Machine-learning estimates for real and hypothetical materials (not calculations):

Within ML-RPBE, the NbZn₃ (111) surface [Pm3̄m, #221] is found to have an adsorption energy of O by RPBE of -1.16 eV.
Ti₄Sb₆O₁₉ [I23, #197] was studied in ML-r²SCAN, quasi-harmonic to first order, where its mean linear thermal expansion at 300 K by r2SCAN equals 7.3 10⁻⁶/K.
Within ML-r2SCAN meta-GGA, the Y₃CoAu (311̄) surface [C2/m, #12] is found to have a surface energy of 0.99 J/m².
Within ML-r2SCAN meta-GGA, a-HfO₂ with a Nb₃Tl overlayer, with 7 O/nm² at the interface (remark: a learned potential made the glass) is found to have a unrelaxed work of separation of 2.69 J/m².
Within an ML model of a dielectric-dependent hybrid with spin–orbit coupling, the SrZr₀.₂₅Hf₀.₇₅O₃–SrHf₀.₂₅Ti₀.₇₅O₃ heterointerface (substrate: BaZr₀.₂₅Ge₀.₇₅O₃(001)) (remark: this method failed a lab check) is found to have an electron barrier from the first layer into the second of -1.98 eV.
Within ML-HSE06 with spin–orbit coupling, the CdSe–AlGaSb (6.25% Al) heterointerface (substrate: InAs(001)) (remark: this method failed a lab check) is found to have an electron barrier from the first layer into the second of 0.72 eV.
Within ML-r2SCAN meta-GGA, Mg₅Ir₄Hg₂ [Pmm2, #25] is found to have a formation energy of -0.27 eV per atom.
Within ML-r²SCAN+rVV10, Rb7Ho7SnS15 [P21] (at 300 K) is found to have an isotopically pure lattice thermal conductivity of 1.34 W/(m K).
Within ML-r²SCAN+rVV10, Fm-3m Al(100) on I41/a BaAu2O4(101) (remark: this method failed a lab check) is found to have a work of separation of 4.93 J/m².
Within ML-r²SCAN+rVV10, Na2Sr3Zn11Sn9S24 [R3m] (at 300 K) is found to have an isotopically pure lattice thermal conductivity of 1.17 W/(m K).
Within ML-HSE06 hybrid DFT, Mg₉HfV₃O₁₄ [Pm, #6] is found to have a predicted band gap of 2.45 eV.
Within ML-r2SCAN meta-GGA, Ca2Ta6O15(SeO3)2 [Cm] (remark: without LO-TO splitting) is found to have a highest zone-center phonon frequency of 991 cm⁻¹.